Ag3SeF (R3) by ML-r²SCAN shifted to the HSE06 gap → refractive index n in the crystallographic c direction at λ = 589 nm 2.97
RuFe2Zn7Sc4Y2 (P2/m) by ML-r2SCAN → v_l 4.82 km s⁻¹
BiNi8B3N7 (Pc) by ML-r2SCAN → spectral reflectance R(λ) at 550 nm 41.7 %
RuReHf2Y2O11 (Cmmm) by ML-r²SCAN+U → Debye temperature T_D 501 K